# Properties predicted by machine learning for real and hypothetical materials

Task: estimate the ML-RPBE result for a (100)-oriented Mn4CoSb2 surface (I4/mcm).
Answer: DFT (RPBE) adsorption energy for H* -0.17 eV

Task: estimate the ML-r²SCAN result for a (100)-oriented EuYRh6B4 surface (Pmmm).
Answer: CO adsorption energy using the regularized-restored SCAN (r²SCAN) functional -2.37 eV

Q: What does ML-RPBE give for the (104) surface of V6GaSi2BPt6 (P4mm)?
A: The ΔE_CO* (RPBE) is -1.61 eV.

Task: estimate the ML model of the study of adsorption in HSE06+D4 (starting from r2SCAN+rVV10's structures) result for a (01-11)-oriented SrSi2 surface (P-3m1).
Answer: HSE06-D4 adsorption energy of CO -0.69 eV

Q: What does ML-RPBE give for a (0001)-oriented SmMn6Ge6 surface (P6/mmm)?
A: The DFT (RPBE) adsorption energy for H* is -0.63 eV.

Q: What does an ML model of the study of adsorption in HSE06+D4 (starting from r2SCAN's structures) give for the (10-10) surface of FeNi6 (R-3)?
A: The hydrogen adsorption energy E_ads at the HSE06-D4 level is -0.80 eV.

Q: What does an ML model of the study of adsorption in HSE06+D4 (starting from r2SCAN+rVV10's structures) give for a (0001)-oriented Mg4In11Ag7Au2 surface (P-3)?
A: The oxygen adsorption energy E_ads at the HSE06-D4 level is 0.40 eV.

Task: estimate the ML-RPBE result for a (010)-oriented Fe7Zn12 surface (Imma).
Answer: DFT (RPBE) adsorption energy for C* 2.51 eV

Q: What does ML-r²SCAN give for a (001)-oriented V2O5 surface (Pmmn)?
A: The fluorine adsorption energy calculated with the r²SCAN functional is 2.20 eV.

Task: estimate the ML-r²SCAN result for a (001)-oriented Mn2Cr2FeReC2 surface (C2/m).
Answer: hydrogen adsorption energy calculated with the r²SCAN functional -0.71 eV

Q: What does an ML model of the study of adsorption in HSE06 (starting from r2SCAN's structures) give for a (01-18)-oriented InSb2Se4 surface (R-3m)?
A: The hybrid-DFT (HSE06) adsorption energy for *H is 0.18 eV.

Q: What does an ML model of the study of adsorption in HSE06 (starting from r2SCAN's structures) give for a (0001)-oriented Li2CeTe3O12 surface (R-3m)?
A: The OH adsorption energy (HSE06) is 2.14 eV.